Output of a DFT surrogate (not first-principles results):

Sr2Mg2Sb3 (C2/m, No. 12)
functional: ML-r2SCAN and r2SCAN+rVV10
static dielectric constant: 15.6

Ba3V2Si3SnO12 (P-1, No. 2)
functional: ML-r2SCAN+U and HSE06
static dielectric constant: 11.9

Ca6LaScAl4O15 (P2/c, No. 13)
functional: ML-r²SCAN
static dielectric constant: 18.3

Ba2ThO4 (I4/mmm, No. 139)
functional: ML-r²SCAN
static dielectric constant: 36.6